Q: What does ML-r²SCAN give for Rh<sub>3</sub>Au<sub>2</sub>In<sub>8</sub> [Cmmm, orthorhombic]?
A: The ε<sub>2</sub> at 1.5 eV excluding the intraband (Drude) term is 16.

Task: estimate the ML-r²SCAN result for Ca2GaSbAu3 [C2/c].
Answer: ε<sub>2</sub> at 1.5 eV excluding the intraband (Drude) term 23